Estimates, from a fitted model

ML-estimated volume per atom [Å³ per atom]
BaZnP<sub>2</sub>SO<sub>9</sub> 12.92
Na<sub>6</sub>HgS<sub>4</sub> 23.3
InHoNiO<sub>4</sub> 12.22
Co<sub>4</sub>Ta<sub>2</sub>Se<sub>9</sub> 19.66
Rb<sub>2</sub>CdGe<sub>3</sub>Se<sub>8</sub> 29.8
AsBiCs2O8W 18.57
EuRhGe 20.4
NaH<sub>4</sub>C<sub>4</sub>IO<sub>5</sub> 12.74
Na4GeTe4 31.7
ONbC<sub>2</sub> 10.83
H3 O1 Rb1 V1 13.91
H<sub>5</sub>Se<sub>9</sub>INCl<sub>2</sub>O<sub>2</sub> 20.4
VH6C6Se3Br 15.20
La<sub>6</sub>Al<sub>7</sub>ZnFe<sub>2</sub>Si<sub>4</sub> 21.4
Ba<sub>2</sub>YZn<sub>2</sub>TlO<sub>7</sub> 15.07
NaTa<sub>2</sub>Ti<sub>2</sub>S<sub>2</sub>O<sub>5</sub> 13.89
CeCuH<sub>4</sub>C<sub>6</sub>NO<sub>6</sub> 11.83
TlMnAsO<sub>4</sub> 15.68
CaVSO<sub>5</sub>F 12.52
InCuH<sub>8</sub>C<sub>4</sub>Cl<sub>4</sub> 14.41
ZnAsF<sub>7</sub> 12.79
Na<sub>2</sub>CoSe<sub>2</sub>Al 21.8
SrCuOF 15.02
Sc<sub>6</sub>PdBr<sub>10</sub> 26.7